Output of a DFT surrogate for possibly hypothetical materials.

With ML-r²SCAN, we obtain for ZrRhIn5 (P4/mmm) a wavelength (dip in reflectance) of 526 nm. Calculations on Ti2SbS (R-3m, No. 166) with ML-r²SCAN yield a wavelength (dip in reflectance) of 464 nm. With ML-r²SCAN, we obtain for Y6Hf4CuNi6Ag7 (Cmmm, No. 65) a wavelength (dip in reflectance) of 478 nm. With ML-r²SCAN, we obtain for Ca4Cd4Si3Ni3 (R3m, No. 160) a wavelength (dip in reflectance) of 545 nm. Calculations on ScTiCu6 (Pca21, No. 29) with ML-r²SCAN yield a wavelength (dip in reflectance) of 471 nm. Calculations on Mg6CoSn5Pb2 (Immm, No. 71) with ML-r²SCAN yield a wavelength (dip in reflectance) of 523 nm. With ML-r²SCAN, we obtain for Ti6Ir5Rh (Immm) a wavelength (dip in reflectance) of 574 nm. Calculations on Ba6Zn2Ga (Fmmm, No. 69) with ML-r2SCAN+rVV10 yield a wavelength (dip in reflectance) of 469 nm. Calculations on Y2Ni4SnRu3 (P-4m2) with ML-r²SCAN yield a wavelength (dip in reflectance) of 463 nm. Calculations on ordered Hf0.5Zr0.5PdGaIn (P-4m2, No. 115) with ML-r²SCAN yield a wavelength (dip in reflectance) of 524 nm. With ML-r²SCAN, we obtain for K2MnFe2Sn5Ru (P-3m1, No. 164) a wavelength (dip in reflectance) of 506 nm. With ML-r²SCAN, we obtain for Au6Pd2Ga (P-3m1) a wavelength (dip in reflectance) of 470 nm. With ML-r²SCAN, we obtain for Al7Zn15Pt7C35 (I4/mmm, No. 139) a wavelength (dip in reflectance) of 502 nm. With ML-r²SCAN, we obtain for Ba2Ag4GaSn3 (P-4m2, No. 115) a wavelength (dip in reflectance) of 470 nm. With ML-r²SCAN, we obtain for HfIrPdIn (F-43m, No. 216) a wavelength (dip in reflectance) of 571 nm. With ML-r²SCAN, we obtain for Sc4NiIr2Zn (R-3m, No. 166) a wavelength (dip in reflectance) of 472 nm. Calculations on Ag2ZnAl4 (R-3m, No. 166) with ML-r²SCAN yield a wavelength (dip in reflectance) of 534 nm. With ML-r²SCAN, we obtain for Sr2Sc2Sn2O (I4/mmm, No. 139) a wavelength (dip in reflectance) of 517 nm. Calculations on La2Cu5Sn5Pd2Rh2 (Cmc21, No. 36) with ML-r²SCAN yield a wavelength (dip in reflectance) of 473 nm. Calculations on Ba2Al3Ge (Pmm2, No. 25) with ML-r²SCAN yield a wavelength (dip in reflectance) of 526 nm. With ML-r²SCAN, we obtain for GdSc7Zn7Fe8Ni8 (I-4m2, No. 119) a wavelength (dip in reflectance) of 473 nm. With ML-r²SCAN, we obtain for Nb2RuAg6 (C2/m, No. 12) a wavelength (dip in reflectance) of 489 nm. Calculations on CaLaSb6Te16 (P4/mmm, No. 123) with ML-r2SCAN+rVV10 yield a wavelength (dip in reflectance) of 523 nm. Calculations on W2Fe2AuB5 (Imm2, No. 44) with ML-r²SCAN yield a wavelength (dip in reflectance) of 482 nm.